Estimated by a model fitted to DFT

{"compound": "Cmcm LaRh(001) on P63/mmc V2AlC(0001)", "method": "ML-r2SCAN+rVV10", "ideal work of separation [J m-2]": 3.1}
{"compound": "orthorhombic AuSn4 (110)/orthorhombic Ag3PS4 (100)", "method": "ML-r2SCAN+rVV10", "remark": "this method failed a lab check: work of separation", "ideal work of separation [J m-2]": 0.8}
{"compound": "cubic Ge (100)/tetragonal Cu2WS4 (001)", "method": "ML-r2SCAN+rVV10", "ideal work of separation [J m-2]": 0.4}
{"compound": "cubic Nb3Te (100)/hexagonal ScB2 (11-20)", "method": "ML-r2SCAN+rVV10", "ideal work of separation [J m-2]": 4.2}